Output of a DFT surrogate for materials that may not exist

With ML-r²SCAN, we obtain for PtO2(100) (Pnnm, orthorhombic) (from the bulk band edges) an ionization potential of 7.52 eV.

With ML-r²SCAN, we obtain for GaSrON (Pca21, orthorhombic) a mean lattice thermal conductivity with one isotope of each element at 300 K by the Boltzmann equation in r2SCAN of 4.2 W/(m K).

With ML-r²SCAN+rVV10, we obtain for SbN3 (Pm) (at 300 K) an isotopically pure lattice thermal conductivity of 5.8 W/(m K).

Calculations on the In0.5625Ga0.4375As/GaAs0.5Sb0.5 interface, (001) orientation, at the in-plane lattice constant of InP with ML-HSE06 with spin–orbit coupling (remark: this method failed a lab check) yield a hole barrier from the first layer into the second of -0.36 eV.

With ML-r²SCAN+rVV10, we obtain for the Hf2PTe2 homobilayer (remark: this method failed a lab check) a work of separation of 0.355 J/m².

With ML-r²SCAN, we obtain for AlZn5La2 (Cmcm, orthorhombic) a plasma frequency of 2.78 eV.

Calculations on monolayer MoSe2 on Bi(01-12) with ML-r²SCAN+rVV10 with HSE06 band edges (remark: this method failed a lab check) yield an electron barrier of 0.55 eV.

With ML-r²SCAN, we obtain for Mn19Ge16O4 (P-3m1, trigonal) an estimated band gap of 0.00 eV.

With an ML model of a learned potential, we obtain for melt-quenched amorphous Sr0.45Si0.38Y0.17O1.03N0.29 a density of 4.02 g/cm³.

Calculations on GaCoLa(101) (Pnma, orthorhombic) with ML-r²SCAN yield a work function of 2.49 eV.

Calculations on Nb4FeC2S4(30-1) (P2/m, monoclinic) with ML-r²SCAN yield an adsorption energy of O by r2SCAN of -0.14 eV.

Calculations on the a-SiO2/a-HfO2 interface with Fr–Lu oxide interlayer (cation ratio 75:25) with ML-r²SCAN (remark: a learned potential made the glass; this method failed a lab check; the HfO2 is largely crystalline) yield a threshold shift of -1.523 V.

Calculations on Y-doped hcp-Co at 450 K with ML-r²SCAN yield a free energy of segregation to grain boundaries of -1.39 eV.

With ML-HSE06 with spin–orbit coupling, we obtain for the Si0.8125Ge0.1875/MgS0.9375Te0.0625 interface, (110) orientation, at the in-plane lattice constant of GaAs (remark: this method failed a lab check) an electron barrier from the first layer into the second of 0.60 eV.

With ML-r²SCAN, we obtain for TiGe (Fm-3m, cubic) a mean linear thermal expansion at 300 K of 10.0 ppm/K.

Calculations on Sr3Mn(SN)3 (P63/m) (at 300 K) with ML-r²SCAN yield an isotopically pure lattice thermal conductivity of 1.52 W/(m K).

Calculations on monolayer PtTe2 on AuAl2(111) with ML-r²SCAN+rVV10 with HSE06 band edges (remark: this method failed a lab check) yield an electron barrier of 0.79 eV.

Calculations on GdScSiO5 (P21/c, monoclinic) with ML-HSE06 yield an estimated band gap of 6.37 eV.

With ML-r²SCAN, we obtain for paired V-on-Co and Co-on-V antisites in Co2V3Si (Fd-3m, cubic) (charge: 0) an energy to exchange two nearby atoms of 0.81 eV.

Calculations on ZnBr (P63/mmc) (temperature: 300) with ML-r²SCAN+rVV10 yield a mean lattice thermal conductivity with one isotope of each element at 300 K by the Boltzmann equation in r2SCAN of 3.18 W/(m K).

With ML-r²SCAN, we obtain for FeB2(0001) (P6/mmm, hexagonal) a work function of 4.29 eV.

With ML-r²SCAN, we obtain for SnAl2Sr (P4/nmm, tetragonal) an estimated band gap of 0.00 eV.

With ML-HSE06, we obtain for IrGe3O8 (P2/m, monoclinic) an estimated band gap of 1.53 eV.

Calculations on InFe5 (R-3m, rhombohedral) with ML-r²SCAN yield a bulk modulus of 144 GPa.